# A fitted model's guesses for materials that may not exist (not simulated directly)

ML-r2SCAN+rVV10 with HSE06 band edges gives P2/c ScTaO4(010) on Fm-3m Cs2PtCl6(111) a valence offset (film less substrate) of 0.1 eV.
ML-r2SCAN+rVV10 with HSE06 band edges gives R-3m NaYS2(0001) on P-3m1 Nd2O2S(0001) (remark: 4f levels left out) a valence offset (film less substrate) of 0.8 eV.
ML-r2SCAN+rVV10 with HSE06 band edges gives the monoclinic BiO2(100)/cubic Rb3AuO(110) interface, coincidence cell 2 a valence offset (film less substrate) of -1.7 eV.
ML-r2SCAN+rVV10 with HSE06 band edges gives the orthorhombic RuP2(010)/antifluorite Na2O(111) interface a valence offset (film less substrate) of -0.2 eV.
ML-r2SCAN+rVV10 with HSE06 band edges gives the rhombohedral InGaZnO4(11-20)/orthorhombic Rb2Se3(010) interface a valence offset (film less substrate) of -1.5 eV.
ML-r2SCAN+rVV10 with HSE06 band edges predicts that the rhombohedral MoS2(0001)/cubic BaSnO3(110) interface, coincidence cell 2 has a valence offset (film less substrate) of 2.0 eV.
ML-r2SCAN+rVV10 with HSE06 band edges gives P63/mmc MoTe2(0001) on F-43m CdTe(110) a valence offset (film less substrate) of 0.3 eV.
ML-r2SCAN+rVV10 with HSE06 band edges gives Immm CsS(011) on F-43m InAs(111)B, fit 2 a valence offset (film less substrate) of -0.8 eV.
ML-r2SCAN+rVV10 with HSE06 band edges predicts that F-43m GaAs(110) on Pn-3m Cu2O(110) has a valence offset (film less substrate) of 0.4 eV.
ML-r2SCAN+rVV10 with HSE06 band edges gives Fm-3m CeO2(111) on F-43m AlAs(110) a valence offset (film less substrate) of -2.3 eV.
ML-r2SCAN+rVV10 with HSE06 band edges predicts that the chalcopyrite AgGaTe2(110)/hexagonal CdSe(11-20) interface has a valence offset (film less substrate) of 0.9 eV.
ML-r2SCAN+rVV10 with HSE06 band edges gives P-43m Cu3VS4(110) on P63/mmc WSe2(0001) a valence offset (film less substrate) of 0.3 eV.